Crystal, Space group, Case, Method, Surface energy σ [J/m2]
Hf15SiO32, I-42m, (102) surface, ML-DFT (r2SCAN), 1.6